Provenance: each value below was estimated by a machine-learned model emulating the named method, and none was calculated or measured. Some random noise has been added.

For a Cl–C defect pair (Cl_{P}–C_{P}) in zinc-blende GaP, we find the surrogate HSE06 binding energy for neutral pair from neutral constituents (positive if bound) to be about 2.2 eV.
Here the pair binding energy (isolated defects minus complex) for neutral pair from neutral constituents for a Mo-for-W substitution adjacent to a Ti interstitial in 2H-tungsten(IV) selenide is given by surrogate HSE06 as about 1.3 eV.
Note on a nearest-neighbor Pt_i–Li_Al pair in wurtzite aluminum nitride: association energy (positive = bound) for neutral defects with surrogate HSE06 is about 6.6 eV.
Note on F occupying one S site next to a single Mn adatom in single-layer MoS2: pair binding energy (energy of the isolated neutral defects minus that of the neutral pair) with surrogate HSE06 is 2.11 eV.
Result for a nearest-neighbor Nb<sub>Ga</sub>–Mn<sub>Ga</sub> pair in monoclinic Ga<sub>2</sub>O<sub>3</sub>, surrogate HSE06 level, binding energy (positive if they attract) (between neutral defects): about 0.51 eV.
Here the association energy (isolated defects minus complex) for neutral pair from neutral constituents for the Mn–P complex (Mn_In–P_Ga) in InGaZnO₄ (P2/m, no. 10, ordered alloy) is given by surrogate HSE06 as 0.4 eV.
Surrogate HSE06 predicts the neutral binding energy (referenced to the two isolated neutral defects, positive if pairing is favoured) for Au on the Mo sublattice in the first coordination shell of a single Si atom replacing S in single-layer MoS2 to be about 1.6 eV.
Result for the Pt-Mn pair (Pt_C–Mnᵢ) in cubic carbon (No. 227), surrogate HSE06 level, binding energy (> 0 is attractive) for neutral defects: about 3.9 eV.
For the F-C pair ($\mathrm{F_{S}}$–$\mathrm{C_{Mo}}$) in molybdenite (moly disulfide) (P6$_{3}$/mmc), we find the surrogate HSE06 complex binding energy (neutral defects, > 0 is attractive) to be about 1.4 eV.
